Surrogate-model predictions

Q: What does ML-predicted r²SCAN+rVV10 give for the YZn(100)/Y3TaO7(100) interface (remark: this method failed a lab check: work of separation)?
A: The ideal work of separation is 1.57 J/m².

Q: What does ML-predicted r²SCAN+rVV10 give for the Pt(110)/CuAlTe2(103) interface (remark: this method failed a lab check: work of separation)?
A: The ideal work of separation is 2.94 J/m².

Q: What does ML-predicted r²SCAN+rVV10 give for Pnma SrCaGe(001) on F-43m CdS(111)A?
A: The ideal work of separation is 1.44 J/m².

Q: What does ML-predicted r²SCAN+rVV10 give for the tetragonal PbTiO3(100)/ZrOS(100) interface?
A: The ideal work of separation is 2.26 J/m².

Q: What does ML-predicted r²SCAN+rVV10 give for the tetragonal GeO2(110)/La2SiO5(100) interface?
A: The ideal work of separation is 1.44 J/m².

Task: estimate the ML-predicted r²SCAN+rVV10 result for the Pd3Sn(111)/Zr3GeO8(101) interface (remark: this method failed a lab check: work of separation).
Answer: ideal work of separation 1.24 J/m²

Q: What does ML-predicted r²SCAN+rVV10 give for the YPt3(110)/Cd(10-10) interface?
A: The ideal work of separation is 3.39 J/m².

Task: estimate the ML-predicted r²SCAN+rVV10 result for the ZrN(100)/CuAu(101) interface.
Answer: ideal work of separation 2.12 J/m²

Q: What does ML-predicted r²SCAN+rVV10 give for the WS2(0001)/BeTe(111)B interface?
A: The ideal work of separation is 0.2 J/m².

Q: What does ML-predicted r²SCAN+rVV10 give for the CaSe(100)/InOF(101) interface?
A: The ideal work of separation is 0.73 J/m².

Q: What does ML-predicted r²SCAN+rVV10 give for the Mo3B2(100)/ZnRh2O4(100) interface (remark: this method failed a lab check: work of separation)?
A: The ideal work of separation is 4.88 J/m².

Q: What does ML-predicted r²SCAN+rVV10 give for Al3Sc(111)/CuAl2-type Ni2B(112) (remark: this method has passed no lab check, and failed one on pairs that react)?
A: The ideal work of separation is 3.87 J/m².